Machine-learning estimates, not calculations

I(i) with charge -1 in InGaAs2 (ordered zinc-blende) was studied in ML-predicted HSE06, where its migration barrier equals 0.8 eV.
Within ML-predicted r2SCAN, the +1 state of Ta_int in Ge [Fd-3m] (diamond-cubic) is found to have a hopping barrier for long-range diffusion of 1.56 eV.
Within estimated r2SCAN, interstitial As atoms, q = 0 in zinc-blende ZnSe is found to have a migration barrier of 0.58 eV.
Within ML-estimated r2SCAN, Ti(i) in the +1 charge state in rock-salt MgO is found to have a hopping barrier for long-range diffusion of 0.93 eV.
Within ML-r2SCAN, B interstitial carrying total charge +3 in C [Fd-3m] (diamond-cubic) is found to have a migration energy of 1.43 eV.
Ni interstitial carrying total charge +2 in ZrO2 [P42/nmc] (tetragonal) was studied in ML-estimated HSE06, where its migration barrier equals 2.39 eV.
Yttrium hopping via vacancies in CoSi2 [Fm-3m] (fluorite-type, on Si's site, paired with a vacancy of Si) was studied in ML-r2SCAN, where its activation energy for migration equals 2.32 eV.
The interstitial As atom in the +1 charge state in bixbyite In2O3 was studied in ML-estimated r2SCAN, where its hopping barrier for long-range diffusion equals 1.21 eV.